Surrogate-model predictions for possibly hypothetical materials

* tetragonal AgHgS2 (P4/mmm): ML-r²SCAN modulus of rigidity 22 GPa
* CaZn2WO6 (P-62m): ML-r²SCAN estimated band gap 2.7 eV
* tetragonal MgTa3Fe6Mo3Ir (110) surface (P-4m2): ML-r²SCAN γ_surf 2.6 J m-2
* Li2TaNbO6 (R3): ML-r²SCAN (remark: without LO-TO splitting) top zone-centre optical mode 898 cm^-1
* hexagonal ordered W0.5Mo0.5TeSe (P-6m2), niobium atom occupying a tungsten lattice site, growth conditions giving the lowest defect formation energy: ML-r2SCAN+rVV10 with HSE06 band edges (remark: further charges may be stable) formation energy with the Fermi level at midgap -0.2 eV
* orthorhombic SCrMoO6 (Pna21): ML-r2SCAN+U estimated band gap 1.3 eV
* tetragonal Ca2MnSn4Pt10Rh2 (P-4m2): ML-HSE estimated band gap 0.0 eV
* Sc5Si3 in contact with Si(100), with segregated Sn: ML-r2SCAN with HSE06 band edges (remark: this method failed a lab check) Ec − EF at the interface 0.2 eV
* Cu(001) on TiSi2(111) (C54 structure): ML-r2SCAN+rVV10 (remark: this method failed a lab check) work of interfacial separation per unit area 2.9 J m-2
* Im-3m Ta(110) on Pnma GdScO3(001): ML-r2SCAN+rVV10 with HSE06 band edges (remark: this method failed a lab check; 4f levels left out) Ec − EF at the interface 2.1 eV
* amorphous 74.2ZnO–12.4In2O3–13.5WO3 (mol%): ML-r2SCAN+rVV10 (remark: a learned potential made the glass) formation energy E_f -1.7 eV/atom
* bilayer Nb2CuS4: ML-r2SCAN+rVV10 (remark: this method failed a lab check) separation work 0.40 J m-2
* amorphous 70.7SiO2–19.8B2O3–9.6CaO (mol%): ML-r²SCAN (remark: a learned potential made the glass) DC dielectric constant 4.4
* two-layer BI3: ML-r2SCAN+rVV10 (remark: this method failed a lab check) separation work 0.18 J m-2
* tetragonal ordered Ba0.5Sr0.5ZnO2 (P4122): ML-r²SCAN static relative permittivity 16
* Na2Cd(CO3)2 (R-3), (0001) surface, from the bulk band edges: ML-r²SCAN valence band maximum below the vacuum level 5.3 eV
* crystalline HfTaC2/amorphous Al2O3 interface, interfacial oxygen 2 nm⁻²: ML-r²SCAN (remark: a learned potential made the glass) work of separation with slabs frozen at the interface geometry 3.3 J m-2
* triclinic Sn5WO13 (P-1): ML-HSE (remark: without LO-TO splitting) top zone-centre optical mode 859 cm^-1
* KTaO3/LaAl0.25Sc0.75O3 on SrTiO3(001): an ML model of a dielectric-dependent hybrid+SOC (remark: this method failed a lab check) valence band step from LaAl0.25Sc0.75O3 to KTaO3 -0.3 eV
* monoclinic Ca2ScUO6 (P21/c): ML-r2SCAN+U estimated band gap 2.8 eV
* Fm-3m SrCl2(111) on 6H SiC(10-10): ML-r2SCAN+rVV10 with HSE06 band edges valence band step from SiC to SrCl2 -2.3 eV
* orthorhombic CsUHfTe5 (Pmma): ML-HSE estimated band gap 0.0 eV
* monoclinic Fr6Li4AgF14 (10-2) surface (P21/c): ML-r²SCAN valence band maximum below the vacuum level 5.6 eV
* Pm-3m LaMg(111) on Pnma BaCu2Se2(001): ML-r2SCAN+rVV10 (remark: this method failed a lab check) interface separation energy 2.7 J m-2
* amorphous Mo74La17Si9 oxide: ML-r2SCAN+rVV10 (remark: a learned potential made the glass) formation energy E_f -2.6 eV/atom
* rhombohedral VGe2N4 (R3m): ML-r²SCAN bulk modulus 102 GPa
* amorphous Sb26S24Al6Se44: an ML model of a learned potential mass per unit volume 4.5 g/cm3
* trigonal LaSnSbO6 (P312): ML-r²SCAN heat of formation -2.4 eV/atom
* trigonal CaBeTeSe (11-20) surface (P3m1): ML-r²SCAN valence band maximum below the vacuum level 5.0 eV
* monoclinic GeIrO4 (111) surface (C2/c): ML-GGA-PBEsol γ_surf 1.1 J m-2
* monoclinic RbFeSe2 (C2/c): ML-r2SCAN+rVV10 (remark: without LO-TO splitting) top zone-centre optical mode 304 cm^-1
* triclinic Y2ScFe2CoO9 (P1): ML-r2SCAN+U (remark: without LO-TO splitting) top zone-centre optical mode 674 cm^-1